Neither calculated nor measured, every value below is a machine-learned model's estimate of what the named method would find. Some random noise has been added.

For an extra aluminum atom between lattice sites at the interface of Si(111) with an overlayer of Hf5Ge3 (remark: an idealized interface), ML-predicted r²SCAN gives the bulk-to-interface segregation energy as about -2.18 eV.
The segregation energy (energy change on moving the dopant from inside the semiconductor to its most stable interface site) for the Lu3Si5/Ge(110) heterointerface hosting nitrogen substituting for Ge (remark: an idealized interface), according to ML-predicted r²SCAN, is -3.1 eV.
The ML-predicted r²SCAN number for the best-site segregation energy of SrSi on Si(110) with zinc at a site normally held by Si at the interface (remark: an idealized interface) is -1.8 eV.
Using ML-predicted r²SCAN, we find that the segregation energy (negative when the best interface site is more stable than a site inside the semiconductor) for interstitial tantalum at the interface that SiGe(110) forms with Pt (remark: an idealized interface) is -2.7 eV.
The predicted interface segregation energy for the arsenic-on-Si substitution at the interface between Ti2Pd and Si(110) (remark: an idealized interface), using ML-predicted r²SCAN, is -1.48 eV.
The ML-predicted r²SCAN value of the segregation energy (minimum dopant energy over interface sites minus its energy within the semiconductor) for a single bismuth atom replacing Si at the SiGe(001) face beneath a layer of La0.9Ga0.1O1.5 (remark: an idealized interface; a learned potential made the glass) is about -0.6 eV.
Note on an interstitial palladium atom at the boundary between SiGe(110) and a film of V3Si (remark: an idealized interface): interface segregation energy (lowest-energy interface site minus semiconductor bulk site) with ML-predicted r²SCAN is -1.6 eV.
The ML-predicted r²SCAN functional places the minimum segregation energy (interface minus semiconductor interior, at the most favourable site) for the Hf0.7Al0.3O1.59N0.18/SiGe(001) heterointerface hosting the N_i defect (remark: an idealized interface; a learned potential made the glass) at about -2.1 eV.
For the segregation energy (final minus initial energy as the dopant leaves the semiconductor interior for the best interface site) for one selenium atom in place of a host Si atom at the plane of contact between Lu and Si(111) (remark: an idealized interface), the ML-predicted r²SCAN value is -3.2 eV.
The interfacial segregation energy (energy at the preferred interface site, taking the semiconductor interior as zero) for the fluorine interstitial at the interface of Ca on Si(111) (remark: an idealized interface), according to ML-predicted r²SCAN, is about -2.8 eV.
For reference, the ML-predicted r²SCAN bulk-to-interface transfer energy (dopant energy at the best interface site minus that in the semiconductor) for copper at an interstitial site in the interfacial region of TiCu2Al/Si(110) (remark: an idealized interface) is -1.3 eV.
Evaluating the minimum segregation energy (interface minus semiconductor interior, at the most favourable site) for the zinc-on-Si substitution located at the Si(001)/La5Si3 boundary (remark: an idealized interface) with ML-predicted r²SCAN gives about -1.35 eV.
The short answer is that the ML-predicted r²SCAN energy of segregation (dopant at the optimal interface site minus dopant in the semiconductor) for the N_i defect placed at the NbSi2-on-Ge(110) interface (remark: an idealized interface) is -2.5 eV.
For one boron atom in place of a host Si atom at an interface site in the Mo3Ge/Si(111) stack (remark: an idealized interface), the ML-predicted r²SCAN interfacial segregation energy (energy at the preferred interface site, taking the semiconductor interior as zero) is -1.2 eV.
The ML-predicted r²SCAN result for the interfacial segregation energy of ScGa3 on Si(110) with selenium on the Si sublattice at the interface (remark: an idealized interface) is -3.3 eV.
As for the tin-on-Si substitution sitting between the Y film and the SiGe(001) surface (remark: an idealized interface), the dopant segregation energy (positive if the dopant prefers the semiconductor interior to every interface site) with ML-predicted r²SCAN comes out at -0.2 eV.
For one boron atom in an interstitial position at the plane of contact between Ta0.6Si0.4O2.3 and Si(001) (remark: an idealized interface; a learned potential made the glass), the segregation energy (best interface site versus semiconductor bulk, negative values favour pile-up) expected from ML-predicted r²SCAN is -1.3 eV.
